Calculated results with some random noise added

## bulk 2H-tungsten(IV) selenide (P63/mmc, no. 194), interstitial O diffusion, q=0
approximate r2SCAN meta-GGA results
migration barrier in the (0 0 1) plane: 2.01 eV

## rhombohedral lanthanum aluminum oxide (R-3c, no. 167), Si substituting for Al adjacent to an interstitial H atom (Si_{Al}–H_{i})
approximate HSE06 hybrid DFT results
remark: Si_Al–H_i(+2) is lower with its parts further apart
binding energy for (Si_{Al}–H_{i})^•• from Si_{Al}^• + H_{i}^• (energy released on pairing): -0.07 eV

## rock-salt magnesia, Al substituting for Mg adjacent to a missing O atom (AlMg–VO)
approximate HSE06 hybrid DFT results
binding energy for (Al_{Mg}–v_{O})^•• from Al_{Mg}^• + v_{O}^• (energy released on pairing): -0.57 eV

## m-zirconium oxide, N substituting for O adjacent to Si substituting for Zr (NO–SiZr)
approximate HSE06 hybrid DFT results
(2+/-) CTL above the VBM: 2.72 eV

## zinc-blende aluminium arsenide (F-43m, no. 216), interstitial Br diffusion, q=-1
approximate HSE06 hybrid DFT results
3D migration barrier: 0.9 eV

## β-gallia, Sn substituting for Ga adjacent to a missing Ga atom (SnGa–VGa)
approximate HSE06 hybrid DFT results
remark: Sn_Ga–v_Ga(+2) can rearrange into a lower defect; the host may rearrange around Sn_Ga–v_Ga(+2); Sn_Ga–v_Ga can rearrange into a lower defect
(2+/0) CTL above the VBM: 1.5 eV

## α-Al2O3 (R-3c), La on Al's site next to Y on Al's site
approximate HSE06 hybrid DFT results
(0/-) CTL above the VBM: 7.7 eV

## Si3N4 (P63/m), B migration by the interstitial mechanism, β-phase, charge +1
approximate r2SCAN meta-GGA results
migration barrier Em in the [0 0 1] direction: 1.02 eV

## diamond cubic elemental silicon, divacancy (V2) (VSi–VSi)
approximate HSE06 hybrid DFT results
binding energy for (v_{Si}–v_{Si})^• from v_{Si}^× + v_{Si}^• (energy released on pairing): 2.53 eV

## hexagonal boron nitride (P63/mmc, no. 194), interstitial Cu diffusion, q=+1
approximate r2SCAN meta-GGA results
remark: The lowest form's or the saddle's largest moves, in the smaller cell and then in HSE06, add up to over 0.8 Å, so HSE06's value is less sure
migration barrier in the (0 0 1) plane: 0.03 eV

## zinc-blende gallium(III) arsenide, Be substituting for Ga adjacent to an interstitial Li atom (Be_{Ga}–Li_{i})
approximate HSE06 hybrid DFT results
binding energy for EF at the CBM (energy released on pairing): 0.5 eV

## wurtzite gallium(III) nitride (P63mc, no. 186), In substituting for Ga adjacent to P substituting for N (InGa–PN)
approximate HSE06 hybrid DFT results
binding energy for (In_{Ga}–P_{N})^•• from In_{Ga}^× + P_{N}^• + h⁺ (energy released on pairing): -0.2 eV

## disilicon dinitride oxide (Cmc21, no. 36), missing Si atom adjacent to an interstitial H atom (v_{Si}–H_{i})
approximate HSE06 hybrid DFT results
remark: the host may rearrange around v_Si–H_i(-1); the host may rearrange around v_Si(-2); v_Si can rearrange into a lower defect
binding energy for (v_{Si}–H_{i})′ from v_{Si}′′ + H_{i}^• (energy released on pairing): 3.85 eV

## 4H-SiC (P63mc), S on C's site next to Ti on Si's site
approximate HSE06 hybrid DFT results
(+/0) CTL above the VBM: 2.58 eV

## ZrSiO4 (I41/amd), Y on Zr's site next to Y on Zr's site
approximate HSE06 hybrid DFT results
binding energy for (Y_{Zr}–Y_{Zr})′′ from Y_{Zr}′ + Y_{Zr}′ (energy released on pairing): -0.72 eV

## α-stannous oxide, N substituting for O adjacent to a missing O atom (NO–VO)
approximate HSE06 hybrid DFT results
binding energy for EF at the VBM (energy released on pairing): 0.33 eV

## diamond (carbon), substitutional As dopant adjacent to a substitutional Sn dopant (AsC–SnC)
approximate HSE06 hybrid DFT results
remark: As_C–Sn_C(+1) may not be converged
binding energy for (As_{C}–Sn_{C})^• from As_{C}^• + Sn_{C}^× (energy released on pairing): -3.29 eV

## dicopper oxide (Pn-3m, no. 224), Cl substituting for O adjacent to Zn substituting for Cu (ClO–ZnCu)
approximate HSE06 hybrid DFT results
remark: the host may rearrange around Cl_O–Zn_Cu(-1)
(0/-) CTL above the VBM: 1.79 eV

## fluorite-type calcium difluoride (Fm-3m, no. 225), interstitial Li diffusion, q=+1
approximate r2SCAN meta-GGA results
3D migration barrier: 0.9 eV

## 2H-molybdenum(IV) sulfide, F substituting for S adjacent to N substituting for S (FS–NS)
approximate HSE06 hybrid DFT results
binding energy for (F_{S}–N_{S})^× from F_{S}^• + N_{S}′ (energy released on pairing): 0.71 eV

## α-quartz silicon dioxide (P3221, no. 154), interstitial Ge diffusion, q=0
approximate r2SCAN meta-GGA results
remark: r2SCAN's barrier changed by +0.38 eV from the smaller supercell to the larger, so it may not be converged in the cell's size; The lowest form's or the saddle's largest moves, in the smaller cell and then in HSE06, add up to over 0.8 Å, so HSE06's value is less sure
migration barrier Em in the [0 0 1] direction: 1.67 eV

## wurtzite aluminium nitride (P63mc, no. 186), N self-interstitial adjacent to a N self-interstitial (N_{i}–N_{i})
approximate HSE06 hybrid DFT results
(-/2-) CTL above the VBM: 3.21 eV

## LiTaO3 (R3c), F migration by the interstitial mechanism, rhombohedral, charge +1
approximate HSE06 hybrid DFT results
remark: The r2SCAN search in 80 sites also met a path whose top is at only about 2.2 eV; At the highest saddle the closed shell isn't the lowest electronic state
3D migration barrier: 2.58 eV

## rutile SnO2 (P42/mnm), N on O's site next to interstitial H
approximate HSE06 hybrid DFT results
(2+/+) CTL above the VBM: 0.74 eV

## ferroelectric orthorhombic hafnium dioxide, Mg substituting for Hf adjacent to Si substituting for Hf (MgHf–SiHf)
approximate HSE06 hybrid DFT results
remark: the host may rearrange around Mg_Hf–Si_Hf(0); the host may rearrange around Mg_Hf(0)
binding energy for neutral pair from neutral constituents (energy released on pairing): 1.51 eV

## tetragonal strontium titanium oxide (I4/mcm, no. 140), F substituting for O adjacent to F substituting for O (FO–FO)
approximate HSE06 hybrid DFT results
remark: sensitive to the host's soft mode; the perfect host can distort, which the reference lacks
binding energy for EF at the CBM (energy released on pairing): -0.25 eV

## orthorhombic yttrium trifluoride (Pnma, no. 62), interstitial Zn diffusion, q=+2
approximate r2SCAN meta-GGA results
migration barrier Em in the [0 1 0] direction: 1.7 eV

## wurtzite ZnO (P63mc), Ga on Zn's site next to Ga on Zn's site
approximate HSE06 hybrid DFT results
binding energy for EF at the VBM (energy released on pairing): -0.36 eV

## bixbyite scandium(III) oxide (Ia-3, no. 206), interstitial Ni diffusion, q=+2, unpaired electrons: 2
approximate r2SCAN meta-GGA results
3D migration barrier: 1.61 eV

## zinc-blende gallium(III) phosphide (F-43m, no. 216), O substituting for P (OP)
approximate HSE06 hybrid DFT results
(+/0) CTL above the VBM: 1.61 eV

## InGaZnO4 (P2/m), Ta migration by the interstitial mechanism, ordered crystalline, charge +5
approximate HSE06 hybrid DFT results
remark: The r2SCAN search in the smaller supercell gave a path whose top lies 0.4 eV above this path's highest saddle in that same cell; In r2SCAN a form with the displaced host atom further from the guest, or the host further rearranged, lies up to 1.2 eV below the lowest compact form
migration barrier Em in the [0 1 0] direction: 1.69 eV

## zircon-type hafnium orthosilicate, N substituting for O adjacent to Ti substituting for Hf (NO–TiHf)
approximate HSE06 hybrid DFT results
remark: N_O–Ti_Hf(+4) may not be converged; the host may rearrange around N_O–Ti_Hf(+4)
(4+/3+) CTL above the VBM: 0.55 eV